Calculated results with some random noise added

baddeleyite (O2Zr), nearest-neighbor Sr_Zr–Al_Zr pair by approximate hybrid DFT (HSE06) -> pair binding energy (Fermi level in the middle of the gap, positive = bound) 0.39 eV
alpha-quartz GeO2 in P3121, F on O's site next to interstitial H by approximate hybrid DFT (HSE06) -> pair binding energy (F_O[1-] + H_i[1+] -> (F_O–H_i)[0], positive = bound) 0.67 eV
bixbyite In2O3 in Ia-3, nearest-neighbor V_O–V_In pair by approximate hybrid DFT (HSE06) (remark: the host may rearrange around v_In–v_O(+2)) -> ε(2+/1-) − E_v 1.98 eV
wurtzite GaN in P63mc, C on N's site next to Mg on Ga's site by approximate hybrid DFT (HSE06) -> pair binding energy (C_N[1-] + Mg_Ga[1-] -> (C_N–Mg_Ga)[2-], positive = bound) -0.76 eV